Crystal & Functional & Remark & n-type Schottky barrier [eV] \\
\hline
Co2MnSn(100) (Fm-3m) contact to ZrO2(111) (P21/c) & ML-r2SCAN+rVV10 with HSE06 band edges & this method failed a lab check & 1.28 \\
Sb(0001) (R-3m) contact to WSe2(0001) (P63/mmc) & ML-r2SCAN+rVV10 with HSE06 band edges & this method failed a lab check & 0.55 \\
HfN(100) (Fm-3m) contact to LiI(110) (Fm-3m) & ML-r2SCAN+rVV10 with HSE06 band edges & this method failed a lab check & 1.10 \\
Pm-3m YMg(110) on Pnma TaVO5(100) & ML-r2SCAN+rVV10 with HSE06 band edges & this method failed a lab check & 0.02 \\
Lu(10-11) (P63/mmc) contact to CaF2(111) (Fm-3m), fit 3 & ML-r2SCAN+rVV10 with HSE06 band edges & this method failed a lab check & 1.72 \\
V3B2(100) (P4/mbm) contact to Cu3TaS4(100) (P-43m) & ML-r2SCAN+rVV10 with HSE06 band edges & this method failed a lab check & 1.10 \\
Im-3m Mo(111) on P-3m1 Li2CeN2(0001) & ML-r2SCAN+rVV10 with HSE06 band edges & this method failed a lab check & 0.63 \\
P63/mmc Ti(0001) on R-3 Y6WO12(10-11) & ML-r2SCAN+rVV10 with HSE06 band edges & this method failed a lab check & 0.28 \\
NbRu(101) (P4/mmm) contact to MgBr2(0001) (P-3m1) & ML-r2SCAN+rVV10 with HSE06 band edges & this method failed a lab check & 0.90 \\
Co2FeAl(111) (Fm-3m) contact to Si3N4(0001) (P63/m) & ML-r2SCAN+rVV10 with HSE06 band edges & this method failed a lab check & 4.01 \\
TaC(100) (Fm-3m) contact to Sr3SiO(100) (Pnma) & ML-r2SCAN+rVV10 with HSE06 band edges & this method failed a lab check & 0.87 \\
SrTl(100) (Pm-3m) contact to InPO4(001) (Cmcm) & ML-r2SCAN+rVV10 with HSE06 band edges & this method failed a lab check & 0.90 \\
Cr5B3(001) (I4/mcm) contact to B(01-12) (R-3m) & ML-r2SCAN+rVV10 with HSE06 band edges & this method failed a lab check & 1.25 \\
PdTe(0001) (P63/mmc) contact to Ag2BaSiS4(010) (I222) & ML-r2SCAN+rVV10 with HSE06 band edges & this method failed a lab check & 1.53 \\
Fm-3m Pd(111) on Pnnm RuSb2(110), fit 2 & ML-r2SCAN+rVV10 with HSE06 band edges & this method failed a lab check & -0.03 \\
Pm-3m Ni3Si(110) on P3121 AlAsO4(01-12) & ML-r2SCAN+rVV10 with HSE06 band edges & this method failed a lab check & 1.75 \\